Neural-network predictions for known or invented materials (not first-principles results):

Ge2SiS6 (space group Ibam), interstitial Ga atom
functional: an ML model of the study of a defect (r2SCAN+rVV10, against HSE06's band edges)
remark: further charges may be stable
defect formation energy for a midgap Fermi level, minimized over the allowed atomic chemical potentials: 1.79 eV

crystalline Nb3Ta on amorphous HfSiO4 with 2 O/nm² between them
functional: ML-DFT-r2SCAN
remark: a learned potential made the glass
unrelaxed W_sep: 1.98 J/m^2

Ba2ZrO3 (space group Immm)
functional: ML-DFT-r2SCAN
E_f: -2.85 eV/atom

a-Si–P–O (20.8 at.% Si, 10.7 at.% P and 68.5 at.% O)
functional: ML-r2SCAN with HSE06's shift
remark: a learned potential made the glass; this method failed a lab check
estimated optical band gap (Tauc): 7.73 eV

Sr6CuGe3O13 (space group Cm)
functional: ML-r2SCAN+rVV10
estimated bandgap: 1.59 eV

MgCdZn2O4 (space group I-42m), (102) slab
functional: ML-DFT-r2SCAN
ionization potential: 5.85 eV

SrLi2ZnF8 (space group P-1)
functional: ML-DFT-r2SCAN
effective mass of holes: 6.7 mₑ

Cs2SnO2S (space group C2/m)
functional: ML-r2SCAN+rVV10, quasi-harmonic to first order
direction-averaged linear expansion coefficient α_L(300 K) computed with the r2SCAN functional: 23.4 ×10⁻⁶ K⁻¹

LiTiNbO5 (space group Cmc21), neutral missing O atom, O-rich
functional: ML-DFT-HSE06
E_form: 5.30 eV

Hf5CN4 (space group R-3m), neutral missing N atom, N-rich
functional: ML-DFT-r2SCAN
E_form: 3.36 eV

a-Sn–Si–Ga–In–O (20 at.% Sn, 7.6 at.% Si, 4.1 at.% Ga, 2.8 at.% In and 65.5 at.% O)
functional: ML-r2SCAN with HSE06's shift
remark: a learned potential made the glass; this method failed a lab check
estimated optical band gap (Tauc): 2.82 eV

amorphous Cu65Al18Te17 oxide
functional: ML-r2SCAN with HSE06's shift
remark: a learned potential made the glass; this method failed a lab check
estimated optical band gap (Tauc): 3.49 eV